Surrogate-model predictions for known or invented materials (not first-principles results).

We ran ML-r2SCAN on the (01-1) surface of rubidium tantalate (P-1, triclinic) (from the bulk band edges) and found that its ionisation energy is 4.88 eV.
When Cu3NiTi8S16 (R3m) is calculated with ML-r2SCAN, the plasma energy ħω_p is 1.54 eV.
When Hf3PrB2 (P6/mmm, hexagonal) is calculated with ML-r²SCAN+rVV10, the bulk modulus is 117 GPa.
We ran ML-r²SCAN+rVV10 on the ThTe2 bilayer (remark: this method failed a lab check) and found that its ideal work of separation is 0.255 J/m².
When PbTlRbO3 (P21/m, monoclinic) is calculated with ML-r2SCAN (remark: without LO-TO splitting), the top zone-centre optical mode is 530 cm^-1.
When an O vacancy in Sn3Ca3Li8N4O11 (R3m, rhombohedral) is calculated with ML-DD-RSH-CAM (remark: further charges may be stable), the (+1/0) thermodynamic transition level above the valence band edge is 1.91 eV.
We ran ML-rev-vdW-DF2 on the (010) surface of V5Se2S2 (C2/m, monoclinic) and found that its specific surface energy is 0.93 J/m².
We ran ML-r2SCAN on the (20-21) surface of GaRh2Mg (P63/mmc, hexagonal) and found that its workfunction is 4.25 eV.
We ran an ML model of the study of a defect (r²SCAN+rVV10, against HSE06's band edges) on interstitial H in InGaSb2 (P-4m2) (remark: further charges may be stable) and found that its ΔH_f of the defect at E_F = E_VBM + E_g/2 in its most favorable growth limit is 1.80 eV.
When P-3m1 Nd2O2Se(01-11) on P4/nmm Bi2OS2(001) is calculated with ML-r²SCAN+rVV10 with HSE06 band edges (remark: 4f levels left out), the valence band step from the substrate to the film is 0.01 eV.
We ran an ML model of the study of adsorption in HSE06+D4 (starting from r²SCAN's structures) on the (100) surface of ordered Mg0.75Cd0.25O (P-43m, cubic) and found that its E_ads(F) from HSE06+D4 is 0.57 eV.
We ran ML-DD-RSH-CAM on a Zn dopant on an Y site in AgYS2 (P212121, orthorhombic) (remark: further charges may be stable) and found that its (0/-1) thermodynamic transition level above the valence band edge is 0.22 eV.
We ran ML-r²SCAN+rVV10 on one sulfur and one tellurium atom with their lattice sites swapped in ordered SnTe0.75S0.25 (P63mc, hexagonal) (charge: 0) and found that its energy required to interchange two atoms on nearby lattice sites is -0.07 eV.
When amorphous Si63Mg37 oxide is calculated with ML-r2SCAN (remark: a learned potential made the glass), the energy of formation is -2.92 eV/atom.
We ran ML-r²SCAN+rVV10 on I-42d AgAlTe2 (101) deposited on P63/mmc MoS2 (0001) (remark: this method failed a lab check) and found that its work of separation W_sep is 0.18 J/m².
When melt-quenched amorphous Ge19As17S64 is calculated with an ML model of a learned potential, the mass density (ρ) is 2.63 g/cm^3.
When melt-quenched amorphous Co43C27H30 (ρ = 2.531 g/cm³) is calculated with ML-r²SCAN+rVV10 (remark: a learned potential made the glass), the formation energy E_f is 0.39 eV/atom.
When Cu (001) deposited on CaF2 (110) is calculated with ML-r²SCAN+rVV10 (remark: this method failed a lab check), the work of separation W_sep is 0.53 J/m².
When Zr5CN4 (R-3m, rhombohedral) is calculated with ML-r2SCAN, the formation energy is -1.77 eV/atom.
When Sc interstitial migration in scandium monoselenide (P63/mmc, hexagonal) (path: the easiest) is calculated with ML-r²SCAN+rVV10 on a learned potential's paths, the migration energy barrier is 1.03 eV.
We ran ML-r²SCAN+rVV10 on melt-quenched amorphous Ge40Se45S15 (remark: a learned potential made the glass) and found that its mass density (ρ) is 4.16 g/cm^3.
When the 1L-ZrS2/Sn (101) interface is calculated with ML-r²SCAN+rVV10, the unrelaxed work of separation W_sep is 0.47 J/m².
When Ga2BaSe2S2 (Cccm, orthorhombic) is calculated with ML-r²SCAN and r²SCAN+rVV10, the static relative permittivity is 8.6.
When Sr5OS4 (I4) is calculated with ML-r²SCAN and r²SCAN+rVV10, the static relative permittivity is 12.9.
When the (01-11) surface of Ca2Ge3As4C3 (P3m1, trigonal) is calculated with ML-RPBE, the *CO adsorption energy ΔE from RPBE is -0.57 eV.
We ran ML-HSE06 on the (001) surface of Mo3MgF20 (C2/m, monoclinic) (from the bulk band edges) and found that its ionisation energy is 11.51 eV.
We ran ML-r2SCAN on the (10-14) surface of BiAlO2 (R-3m, rhombohedral) and found that its workfunction is 3.94 eV.
We ran ML-r²SCAN+rVV10 on melt-quenched amorphous Si0.58Al0.33Ba0.09O0.537N0.805 (remark: a learned potential made the glass) and found that its Young's modulus of elasticity is 155 GPa.
We ran ML-r2SCAN on the (103) surface of ordered Sn0.125Ge0.875O2 (Immm, orthorhombic) and found that its ionisation energy is 7.97 eV.
We ran ML-HSE06 on BeSnN2 (Pmc21) and found that its high-frequency dielectric constant ε_∞ is 5.58.
When Zn0.625Cd0.375S0.9375Te0.0625/GaAs0.1875Sb0.8125 on Cd0.4375Mg0.5625S(110) is calculated with ML-HSE06 + spin-orbit coupling (remark: this method failed a lab check), the valence band step from the second layer to the first layer is -1.92 eV.
When an In0.1875Ga0.8125As0.6875Sb0.3125/InGaP (50% In) heterostructure, pseudomorphic on GaAs(001) is calculated with ML-HSE06 + spin-orbit coupling (remark: this method failed a lab check), the valence band step from the second layer to the first layer is 1.02 eV.